ML-r²SCAN+rVV10 gives Cmcm MgTi$_2$O$_5$(001) with a P6$_3$/mmc ScAl$_3$C$_3$(10-12) overlayer a shortest distance across of 1.85 Å.
ML-r²SCAN+rVV10 gives P6/mmm SrPd$_5$(0001) with a Fm-3m AgBr(100) overlayer a shortest distance across of 2.63 Å.
ML-r²SCAN+rVV10 gives F-43m AlSb(110) with an I-42d CuInSe$_2$(110) overlayer a shortest distance across of 2.39 Å.
ML-r²SCAN+rVV10 predicts that I4/mmm Ca$_2$ZnN$_2$(001) with an I4$_1$md NbP(001) overlayer has a shortest distance across of 2.05 Å.
ML-r²SCAN+rVV10 gives Pm-3m NbIr3(110) on I23 Bi12SiO20(100) a shortest distance across of 1.91 Å.
ML-r²SCAN+rVV10 gives Cmcm Fe$_3$Al$_2$Si$_4$(010) with a P6$_3$/mmc NiSb(10-11) overlayer a shortest distance across of 2.23 Å.
ML-r²SCAN+rVV10 predicts that Fm-3m Ir(111) on C2/c Y2MoO6(110) has a shortest distance across of 2.00 Å.
ML-r²SCAN+rVV10 gives Fm-3m NaF(100) on P3121 BiPO4(10-10) a shortest distance across of 2.22 Å.
ML-r²SCAN+rVV10 predicts that Im-3m Nb(110) with a Fm-3m TbTe(100) overlayer has a shortest distance across of 2.85 Å.
ML-r²SCAN+rVV10 predicts that Cmcm V$_2$B$_3$(111) with a P2$_1$/c Pt$_5$Se$_4$(001) overlayer has a shortest distance across of 2.03 Å.
ML-r²SCAN+rVV10 predicts that Fd-3m Si(100) on Cmcm TlI(111) has a shortest distance across of 2.52 Å.
ML-r²SCAN+rVV10 gives Immm LiC(011) on C2/c BiO2(100) a shortest distance across of 1.87 Å.
ML-r²SCAN+rVV10 predicts that P4$_1$2$_1$2 TeO$_2$(101) with a F-43m BeTe(110) overlayer has a shortest distance across of 1.53 Å.
ML-r²SCAN+rVV10 predicts that P4$_3$2$_1$2 SiO$_2$(100) with a P-4m2 InGaSb$_2$(100) [zincblende (110)] overlayer, lattice match 2 has a shortest distance across of 1.85 Å.
ML-r²SCAN+rVV10 gives P6$_3$/mmc Ru(10-10) with a P6$_3$/mmc Pm(0001) overlayer, lattice match 2 a shortest distance across of 2.64 Å.
ML-r²SCAN+rVV10 gives Fm-3m K$_2$S(110) with a P6$_3$/mcm Zr$_5$Al$_3$C(10-10) overlayer a shortest distance across of 2.38 Å.
ML-r²SCAN+rVV10 predicts that Fm-3m PtIn2(111) on Fd-3m Si(111) has a shortest distance across of 2.45 Å.
ML-r²SCAN+rVV10 gives P-31m Li$_2$ZrF$_6$(20-21) with a Pbca HfO$_2$(001) overlayer a shortest distance across of 1.92 Å.
ML-r²SCAN+rVV10 gives Fd-3m Si(110) with a Pm-3m HfRu(110) overlayer, lattice match 2 a shortest distance across of 2.42 Å.
ML-r²SCAN+rVV10 predicts that lanthanum chromite (001) [Pnma]/hafnium disulfide (0001) [P-3m1], lattice match 2 has a shortest distance across of 2.83 Å.
ML-r²SCAN+rVV10 predicts that Ccce AuSn4(010) on P4/nmm Ba2OTe(001) has a shortest distance across of 3.01 Å.
ML-r²SCAN+rVV10 predicts that Fm-3m TaN(100) with a Fm-3m CaO(100) overlayer has a shortest distance across of 2.16 Å.
ML-r²SCAN+rVV10 predicts that P213 CoSi(100) on P-4m2 CdZnTe2(001) [zincblende (100)] has a shortest distance across of 2.43 Å.
ML-r²SCAN+rVV10 gives Cmce Ba$_2$PdF$_6$(111) with a C2/m Y$_2$Si$_2$O$_7$(110) overlayer a shortest distance across of 2.15 Å.
ML-r²SCAN+rVV10 predicts that P4mm BaTiO$_3$(100) with a Cmc2$_1$ Rb$_2$S$_3$(100) overlayer has a shortest distance across of 2.51 Å.
ML-r²SCAN+rVV10 predicts that Fm-3m HgPo(100) with a P4/mmm BaNb$_7$O$_9$(001) overlayer has a shortest distance across of 3.12 Å.
ML-r²SCAN+rVV10 predicts that P2$_1$ Te$_2$O$_5$(10-1) with a P4$_2$/mnm TiO$_2$(101) overlayer, lattice match 4 has a shortest distance across of 1.86 Å.
ML-r²SCAN+rVV10 gives R-3m LiAlS$_2$(10-14) with a Pnma LaScO$_3$(100) overlayer a shortest distance across of 1.76 Å.
ML-r²SCAN+rVV10 predicts that 4H SiC(11-20) with a P6$_3$/mmc WS$_2$(0001) overlayer has a shortest distance across of 2.76 Å.
ML-r²SCAN+rVV10 gives F-43m ZnS(100) on P-3m1 Pr2O3(0001) a shortest distance across of 1.95 Å.
ML-r²SCAN+rVV10 predicts that R3m InSe(0001) with a Pa-3 PdAs$_2$(110) overlayer has a shortest distance across of 2.77 Å.
ML-r²SCAN+rVV10 predicts that P6$_3$mc ZnS(0001)A [4H polytype] with a Fm-3m VN(100) overlayer has a shortest distance across of 2.08 Å.